{"formula": "β-In0.5Ga1.5O3/β-Al1.25In0.25Ga0.5O3 heterojunction on β-Al0.25Ga1.75O3(010)", "xc": "an ML model of a dielectric-dependent hybrid + spin-orbit coupling", "remark": "this method failed a lab check", "conduction-band edge of β-Al1.25In0.25Ga0.5O3 above that of β-In0.5Ga1.5O3 [eV]": 1.28}
{"formula": "lead hafnate/KNb0.5Sb0.5O3 heterojunction on Sr0.5Pb0.5HfO3(001)", "xc": "an ML model of a dielectric-dependent hybrid + spin-orbit coupling", "remark": "this method failed a lab check", "conduction-band edge of KNb0.5Sb0.5O3 above that of PbHfO3 [eV]": -0.48}